Estimates from a network trained on simulations

* film of trigonal HfSe2(0001) on B2 TbZn(111): ML-r²SCAN+rVV10 (remark: this method failed a lab check) W_sep 1.69 J/m2
* film of B2 NdZn(100) on cubic LaAlO3(110): ML-r²SCAN+rVV10 (remark: this method failed a lab check) W_sep 1.72 J/m2
* film of rhombohedral GeTe(11-20) on cubic antiperovskite K3OI(110): ML-r²SCAN+rVV10 (remark: this method failed a lab check) W_sep 0.36 J/m2
* film of cubic Li2S(110) on tetragonal ZnSiAs2(110): ML-r²SCAN+rVV10 (remark: this method failed a lab check) W_sep 1.22 J/m2